Estimates for ideal, clean interfaces

compound	functional	interface separation energy [J/m^2]
RbBr(100)/Hf<sub>2</sub>N<sub>2</sub>S(01-11) junction	estimated r2SCAN+rVV10	0.32